InₓGa₁₋ₓAs (x = 0.5)/InₓAl₁₋ₓSb (x = 0.5) heterojunction, coherently strained to (001)-oriented AlAs₀.₉₃₇₅Sb₀.₀₆₂₅; ML-HSE06 + spin-orbit coupling (remark: this method failed a lab check); conduction band lineup (second layer measured from the first layer) 0.46 eV
GaAs₁₋ₓSbₓ (x = 0.875)/AlAs₁₋ₓSbₓ (x = 0.8125) heterojunction, coherently strained to (001)-oriented GaSb; ML-HSE06 + spin-orbit coupling (remark: this method failed a lab check); conduction band lineup (second layer measured from the first layer) 0.51 eV
Al0.1875Ga0.8125N/In0.375Ga0.625N on GaN(10−10); ML-HSE06 + spin-orbit coupling (remark: this method failed a lab check); conduction band lineup (second layer measured from the first layer) -1.05 eV
InₓGa₁₋ₓAs (x = 0.125)/In₀.₃₁₂₅Al₀.₆₈₇₅As₀.₈₇₅P₀.₁₂₅ heterojunction, coherently strained to (001)-oriented GaAs; ML-HSE06 + spin-orbit coupling (remark: this method failed a lab check); conduction band lineup (second layer measured from the first layer) 0.34 eV